Estimates, from a fitted model

# ML-estimated Young's modulus E [GPa]; ML-estimated Debye temperature [kelvins]; ML-estimated isotropic shear modulus [GPa]
TmMo$_3$W$_4$: 260 326 97
TiRe$_3$O$_8$: 280 526 111
Fe$_{3.74}$Ge$_{0.26}$N$_{0.95}$: 170 370 61
Ni$_{0.93}$Pt$_{0.07}$: 220 428 84
Hf$_3$Se$_3$N$_2$: 120 260 46.0
Ti$_{0.66}$S$_{0.1749}$Ta$_{0.1551}$V$_{0.01}$C: 400 734 168
Cr$_{0.2}$W$_{0.8}$: 380 391 151
Ti2Mn0.39O0.61C: 300 654 123
GaCo3N: 240 445 92
Ti$_4$Mo$_2$Ge$_5$: 250 446 97
Os3C: 470 417 191
Zr$_2$Al$_{12}$Si$_2$Ge$_9$: 120 378 47.6
CeN$_6$: 49 297 19.0
LuCuMo$_2$O$_8$: 90 344 34.9
ZrO0.187S0.748: 160 349 63
Rb$_{0.8}$Cs$_{0.2}$: 2.1 51.3 0.83
TiGe: 200 473 77
GdGa2.78Si0.22: 120 301 47.8
Ti3Si0.7Ge0.3C2: 320 753 137
BiCrPd$_6$: 130 233 45.5
Ti$_2$V$_3$C$_4$O: 390 778 163
SiB2: 320 1032 136
AlH$_2$: 38 441 15.8
Ti2AlC0.68N0.32: 280 707 119
Ta0.33Fe0.335Al0.3317Sb0.0034: 250 392 95
Ti$_{0.54}$Ta$_{0.38}$Nb$_{0.0112}$V$_{0.0688}$C: 503 706 210
Zr3MnNi5BiSb4: 130 283 50.0
Zn$_{0.97}$Lu$_{0.03}$O: 120 418 43.7
CoGa$_2$: 180 411 70
Al$_4$Cd$_3$H$_6$O$_{12}$: 140 522 54
Zr6.4Nb1.6B11: 450 743 188
NaGa$_6$Ni$_3$: 110 321 42.9